Output of a DFT surrogate for known or invented materials:

We ran ML-r2SCAN+rVV10 on Zr₀.₄₇Nb₀.₂₉La₀.₂₄O₂.₀₂₅ glass (remark: a learned potential made the glass) and found that its density is 5.5 g/cc. We ran ML-r2SCAN+rVV10 on Sn₀.₆₃In₀.₂₁Zn₀.₁₆O₁.₇₄ glass (remark: a learned potential made the glass) and found that its density is 6.6 g/cc. We ran ML-r2SCAN+rVV10 on amorphous Si54B29Fe17 oxide (remark: a learned potential made the glass) and found that its density is 2.4 g/cc. We ran ML-r2SCAN+rVV10 on aluminum yttrium strontium oxynitride glass (Y/(Al+Y+Sr) = 0.14, Sr/(Al+Y+Sr) = 0.07, N/(N+O) = 0.34) (remark: a learned potential made the glass) and found that its density is 3.6 g/cc. We ran ML-r2SCAN+rVV10 on amorphous Fe55Zn19Mg17Al9 oxide (remark: a learned potential made the glass) and found that its density is 4.7 g/cc. When non-crystalline Co₀.₆₆Hf₀.₂₄Ta₀.₁ is calculated with ML-r²SCAN (remark: a learned potential made the glass), the density is 12.0 g/cc. We ran ML-r2SCAN+rVV10 on Nb₀.₄₅La₀.₁Sb₀.₄₅ glass (remark: a learned potential made the glass) and found that its density is 7.3 g/cc. When aluminum zirconium oxynitride glass (Zr/(Al+Zr) = 0.1, N/(N+O) = 0.5) is calculated with ML-r2SCAN+rVV10 (remark: a learned potential made the glass), the density is 3.4 g/cc. When Si₀.₇₃Al₀.₁₃Sr₀.₀₉Li₀.₀₅O₁.₇₇ glass is calculated with ML-r2SCAN+rVV10 (remark: a learned potential made the glass), the density is 2.5 g/cc. When non-crystalline Zr₀.₇₉B₀.₂₁ is calculated with ML-r²SCAN (remark: a learned potential made the glass), the density is 6.3 g/cc. When amorphous Sb33Se49Te18 is calculated with ML-r2SCAN+rVV10 (remark: a learned potential made the glass), the density is 5.4 g/cc. We ran ML-r²SCAN on W₀.₃₉Si₀.₀₈B₀.₃₈P₀.₁₅ glass (remark: a learned potential made the glass) and found that its density is 11.3 g/cc. When non-crystalline W₀.₉₂La₀.₀₈ is calculated with ML-r²SCAN (remark: a learned potential made the glass), the density is 16.3 g/cc. We ran ML-r2SCAN+rVV10 on amorphous As51Ge11Te38 (remark: a learned potential made the glass) and found that its density is 5.2 g/cc. When In₀.₄₈Se₀.₅₂ glass is calculated with ML-r2SCAN+rVV10 (remark: a learned potential made the glass), the density is 5.8 g/cc. We ran ML-r²SCAN on non-crystalline Zr₀.₄₁Ba₀.₃₅Al₀.₀₅Si₀.₁₉ (remark: a learned potential made the glass) and found that its density is 4.7 g/cc.